These calculated values have been blurred a little, so none is exact.

Within the approximate r2SCAN approximation, the migration energy (Em) parallel to [1 -1 0] for interstitial molybdenum (Mo_i) diffusion in TiO2 (P4_2/mnm, No. 136, rutile, 6+ charge state) (remark: r2SCAN's barrier changed by +0.97 eV from the smaller supercell to the larger, so it may not be converged in the cell's size) takes the value about 1.3 eV.
The approximate r2SCAN functional places the ΔE relative to the closest pair (lowest found, q = +2, d = 5.45 Å) for S on Si's site next to Sn on Si's site in diamond cubic Si (Fd-3m) at 0.5 eV.
The value we adopt for the approximate r2SCAN ΔE relative to the closest pair (lowest found, q = -3, d = 4.6 Å) of the complex formed by a carbon dopant on an oxygen site and a lutetium dopant on a hafnium site in monoclinic HfO2 is -0.3 eV.
The approximate r2SCAN data give the substitutional impurity energy on the gallium site in the second atomic plane of GaSb, referenced to the principal interface site for the InAs/GaSb(001) heterostructure with an interfacial Ga atom replaced by Sc (1.33×10¹⁴ cm⁻²) as about 0.05 eV.
As for the junction between In0.8125Al0.1875As0.5625P0.4375 and In0.8125Ga0.1875As0.5P0.5 on InP(001), the conduction band discontinuity ΔEc (positive if higher in In0.8125Ga0.1875As0.5P0.5) with approximate HSE06 with spin–orbit coupling comes out at about -0.4 eV.
In the approximate HSE06 description of the complex formed by a carbon dopant on a boron site and a boron-site vacancy in hexagonal BN (remark: v_B can rearrange into a lower defect), the pairing energy (> 0 is attractive) for neutral pair from neutral constituents is 3.61 eV.
The approximate r2SCAN data give the upper-bound estimate of the three-dimensional migration energy barrier for Hf migration by the vacancy mechanism in YOF (R-3m, rhombohedral, on Y's site, paired with a vacancy of Y, charge -2) as 4.57 eV.
The approximate HSE06 value of the (2+/0) transition level above the valence band for the complex formed by a nitrogen dopant on an oxygen site and hydrogen at an interstitial site in beta-Ga2O3 is 0.90 eV.
System: AlAs0.375P0.625/Al0.4375Ga0.5625P on AlP(001); functional: approximate HSE06 with spin–orbit coupling; conduction band discontinuity ΔEc (positive if higher in Al0.4375Ga0.5625P): 0.37 eV.
System: the α-cristobalite-type SiO2 (101)–TiN (001) interface; functional: approximate r2SCAN+rVV10 with HSE06 band edges; Schottky barrier Φn: 2.23 eV.
For the (2+/0) transition level above the valence band of the complex formed by a carbon dopant on a gallium site and a fluorine dopant on a nitrogen site in hexagonal GaN, approximate HSE06 yields 3.09 eV.
Question: For the complex formed by a carbon dopant on an oxygen site and a nitrogen dopant on an oxygen site in monoclinic ZrO2 (P2_1/c, No. 14) (remark: a level of C_O–N_O may be missing), what is the pairing energy (> 0 is attractive) for C_O^{2-} + N_O^{-} -> (C_O–N_O)^{3-} in approximate PBE0? Answer: -0.4 eV.
For the change in band lineup (AlN minus GaN) for Sc in place of Al or Ga at the interface of AlN on GaN(0001) (0.71×10¹⁴ per cm²), the approximate r2SCAN value is 0.0 eV.
With exchange and correlation described by approximate HSE06, the (0/−) acceptor level below the conduction band for the complex formed by a substitutional gallium atom and a substitutional platinum atom in diamond cubic Si (Fd-3m, No. 227) is about 0.6 eV.
If approximate r2SCAN (VASP, relaxed) is used for the sulfur atom replacing silicon at film site 2, with 5 titanium and 1 silicon neighbours, in wide sample 8 of an amorphous Ti0.50Si0.50 contact to silicon, the resulting change in electron barrier height (ΔΦB,n) is about 0.00 eV.
